Predictions of a model fitted to DFT.

Within ML-r2SCAN+rVV10 with HSE06 band edges, Pmmn CuTe(001) on P212121 ZnO2H2(101) (remark: this method failed a lab check) is found to have a hole Schottky barrier of 2.50 eV.
RaSiF$_6$ (Cmme, #67) was studied in ML-r2SCAN, where its C11 equals 99 GPa.
Within ML-r2SCAN+rVV10, HoLiSe$_2$ (P$\bar{4}$2$_1$m, #113) is found to have a max. phonon frequency of 342 cm⁻¹.
Within ML-r2SCAN+rVV10, Pd5Mg3 (Imm2) is found to have a magnetization M of 0.000 μB/atom.
Within ML-r2SCAN+U, ordered Sr$_{0.5}$Ca$_{0.5}$MoWF$_6$ (P2, #3) (absolute temperature 300 K) is found to have a coherence contribution to lattice thermal conductivity in percent of 23.0.
Gd3Al2 (P42/mnm) was studied in ML-r2SCAN, where its maximum atomic magnetic moment μ$_{max}$ equals 7.3 μB.
MnTa2Te6 (C2/m) was studied in ML-r2SCAN+rVV10, where its CIELAB lightness L* equals 67.6.
Pd6Ag5Zn (Cmmm) was studied in ML-r2SCAN, where its imaginary dielectric function ε$_2$ (interband only) at 5 eV equals 4.55.